{"formula": "Ga3Ho3Pd2", "sg": "Cmcm, #63", "xc": "ML-r2SCAN meta-GGA", "bulk modulus [GPa]": 93}
{"formula": "BaCa2O3", "sg": "P63/mmc, #194", "xc": "ML-r2SCAN meta-GGA", "bulk modulus [GPa]": 98}
{"formula": "Mg6NiRuSc4", "sg": "P4mm, #99", "xc": "ML-r2SCAN meta-GGA", "bulk modulus [GPa]": 56}
{"formula": "LaZn2Ga", "sg": "Amm2", "xc": "ML-r2SCAN meta-GGA", "bulk modulus [GPa]": 69}
{"formula": "Al2MgMn", "sg": "I-4m2, #119", "xc": "ML-r2SCAN meta-GGA", "bulk modulus [GPa]": 78}
{"formula": "IrKTe3", "sg": "P21/m, #11", "xc": "ML-r2SCAN+rVV10", "bulk modulus [GPa]": 35}
{"formula": "Pr4SbTe3", "sg": "I4/mmm, #139", "xc": "ML-r2SCAN+rVV10", "bulk modulus [GPa]": 63}
{"formula": "Bi4Cu2Sn2Sr", "sg": "P1, #1", "xc": "ML-r2SCAN meta-GGA", "bulk modulus [GPa]": 43}